Pt (001)/Mo2C (111)
functional: ML-r2SCAN+rVV10
remark: this method failed a lab check
interface separation energy: 4.45 J/m2

Re (0001)/Ta-terminated Ta2AlC (0001)
functional: ML-r2SCAN+rVV10
remark: this method failed a lab check
interface separation energy: 5.84 J/m2